Rough figures, taken from calculations and perturbed at random

Calculations on the Ca_Ga-V_Ga associate in β-gallium oxide with approximate HSE06 hybrid DFT (remark: Ca_Ga–v_Ga(-3) may not be converged; Ca_Ga–v_Ga can rearrange into a lower defect) yield a (−/3−) transition level above the valence band of 2.42 eV. With approximate HSE06 hybrid DFT, we obtain for the Si_Hf-H_i associate in hafnon (hafnium silicate) a pair binding energy ((Si_Hf-H_i)^{-} formed from Si_Hf^{0} + H_i^{-}, isolated defects minus complex) of 2.6 eV. With approximate HSE06 hybrid DFT, we obtain for the Be_Ga-Be_Ga associate in GaN (gallium nitride) (remark: the host may rearrange around Be_Ga–Be_Ga(+1)) a pair binding energy ((Be_Ga-Be_Ga)^{+} formed from Be_Ga^{0} + Be_Ga^{0} + h⁺, isolated defects minus complex) of 0.58 eV. Calculations on the F_O-Sr_Hf associate in baddeleyite-type hafnium oxide with approximate HSE06 hybrid DFT (remark: the host may rearrange around F_O–Sr_Hf(+1)) yield a (+/−) transition level above the valence band of 1.29 eV.